Machine-learning estimates, not calculations

estimated r2SCAN+rVV10 gives the MgSb₂O₆(001) [P4₂/mnm]/BaS(100) [Fm3̄m] interface an ideal work of separation (W_sep) of 1.89 J m-2.
estimated r2SCAN+rVV10 gives the NbC(100) [Fm3̄m]/MgF₂(100) [P4₂/mnm] interface (remark: this method failed a lab check: work of separation) an ideal work of separation (W_sep) of 0.44 J m-2.
estimated r2SCAN+rVV10 predicts that the ZrS₃(001) [P2₁/m]/In₄Te₃(010) [Pnnm] interface has an ideal work of separation (W_sep) of 0.21 J m-2.
estimated r2SCAN+rVV10 predicts that Be(0001) on top of AlF₃(112̄0) (rhombohedral trifluoride type) (remark: this method failed a lab check: a work of adhesion's change between two substrates) has a separation work of 0.18 J m-2.
estimated r2SCAN+rVV10 gives P63/mcm Zr5Al3C(10-11) on Pm-3m FeRh(110) an ideal work of separation (W_sep) of 3.35 J m-2.
estimated r2SCAN+rVV10 gives the Co(101̄1) [P6₃/mmc]/RbSmO₂(0001) [R3̄m] interface (remark: this method failed a lab check: work of separation) an ideal work of separation (W_sep) of 0.51 J m-2.
estimated r2SCAN+rVV10 predicts that the Nb₄AlC₃(0001) [P6₃/mmc]/Ta₅B₆(010) [Cmmm] interface has an ideal work of separation (W_sep) of 5.98 J m-2.
estimated r2SCAN+rVV10 predicts that the Na(110) [Im3̄m]/NbIr(100) [P4/mmm] interface has an ideal work of separation (W_sep) of 1.72 J m-2.
estimated r2SCAN+rVV10 gives the Sn(100) [I4₁/amd]/SrPd₅(112̄1) [P6/mmm] interface an ideal work of separation (W_sep) of 2.72 J m-2.
estimated r2SCAN+rVV10 predicts that the SrGa₂Te₄(010) [Cccm]/GaSe(0001) [P6̄m2] interface has an ideal work of separation (W_sep) of 0.29 J m-2.
estimated r2SCAN+rVV10 predicts that the HfO₂(110) [Fm3̄m]/CdSe(110) [F4̄3m] interface has an ideal work of separation (W_sep) of 0.72 J m-2.
estimated r2SCAN+rVV10 predicts that the Ta₃AlC₂(0001) [P6₃/mmc]/Rb₂Se(111) [Fm3̄m] interface (remark: this method failed a lab check: work of separation) has an ideal work of separation (W_sep) of 0.37 J m-2.
estimated r2SCAN+rVV10 predicts that the Al(111) [Fm3̄m]/RuB₂(100) [Pmmn] interface has an ideal work of separation (W_sep) of 2.96 J m-2.
estimated r2SCAN+rVV10 predicts that the Pd₂Si(0001) [P6̄2m]/GaSe(0001) [P6₃/mmc] interface (remark: this method failed a lab check: work of separation) has an ideal work of separation (W_sep) of 0.86 J m-2.
estimated r2SCAN+rVV10 gives the BaMoO₃(110) [Pm3̄m]/CuInS₂(110) [I4̄2d] interface (remark: this method failed a lab check: work of separation) an ideal work of separation (W_sep) of 1.28 J m-2.
estimated r2SCAN+rVV10 predicts that Fm-3m HfB12(100) on Pnma HfSi(210) has an ideal work of separation (W_sep) of 3.48 J m-2.
estimated r2SCAN+rVV10 predicts that Fm-3m Rh2P(111) on P4/mmm FePd(101) has an ideal work of separation (W_sep) of 2.93 J m-2.
estimated r2SCAN+rVV10 predicts that the ScAuSn(110) [F4̄3m]/HfS₂(0001) [P3̄m1] interface has an ideal work of separation (W_sep) of 0.74 J m-2.
estimated r2SCAN+rVV10 gives Pd(001) on YAlO3(001) (orthorhombic perovskite structure) (remark: this method failed a lab check: a work of adhesion's change between two substrates) a separation work of 1.5 J m-2.
estimated r2SCAN+rVV10 gives the BaF₂(111) [Fm3̄m]/ZnS(100) [F4̄3m] interface an ideal work of separation (W_sep) of 0.7 J m-2.
estimated r2SCAN+rVV10 predicts that Fd-3m PrMg2(110) on Fm-3m TiN(100) has an ideal work of separation (W_sep) of 1.72 J m-2.
estimated r2SCAN+rVV10 predicts that the BaZrO₃(100) [Pm3̄m]/KZnF₃(100) [Pm3̄m] interface has an ideal work of separation (W_sep) of 2.14 J m-2.
estimated r2SCAN+rVV10 predicts that the TaNi₃(001) [Pmmn]/Nb₂O₅(100) [C2/c] interface (remark: this method failed a lab check: work of separation) has an ideal work of separation (W_sep) of 1.58 J m-2.
estimated r2SCAN+rVV10 gives the ZrTe₂(0001) [P3̄m1]/CsGeI₃(112̄0) [R3m] interface (remark: this method failed a lab check: work of separation) an ideal work of separation (W_sep) of 0.15 J m-2.
estimated r2SCAN+rVV10 predicts that the MoO₂(001) [P4₂/mnm]/Mo₃Ge(100) [Pm3̄n] interface has an ideal work of separation (W_sep) of 3.36 J m-2.
estimated r2SCAN+rVV10 gives the OsP₂(101) [Pnnm]/CaHBr(001) [P4/nmm] interface an ideal work of separation (W_sep) of 0.24 J m-2.
estimated r2SCAN+rVV10 predicts that Ag(111) on top of ZrO₂(110) (polar orthorhombic hafnia structure) (remark: this method failed a lab check: a work of adhesion's change between two substrates) has a separation work of 0.92 J m-2.
estimated r2SCAN+rVV10 gives the ZrTe(101̄0) [P6̄m2]/SrAgP(101̄0) [P6₃/mmc] interface (remark: this method failed a lab check: work of separation) an ideal work of separation (W_sep) of 0.57 J m-2.
estimated r2SCAN+rVV10 gives the Sm(0001) [P6₃/mmc]/Cs₂SnCl₆(100) [Fm3̄m] interface (remark: this method failed a lab check: work of separation) an ideal work of separation (W_sep) of 0.42 J m-2.
estimated r2SCAN+rVV10 gives the Ni₂Si(101) [Pnma]/Nb₅B₆(010) [Cmmm] interface an ideal work of separation (W_sep) of 4.67 J m-2.
estimated r2SCAN+rVV10 gives the TmIn₃(110) [Pm3̄m]/NdPO₄(001) [P2₁/c] interface (remark: this method failed a lab check: work of separation) an ideal work of separation (W_sep) of 1.33 J m-2.
estimated r2SCAN+rVV10 gives the SnS(100) [Pnma]/Li₃Sb(111) [Fm3̄m] interface an ideal work of separation (W_sep) of 0.58 J m-2.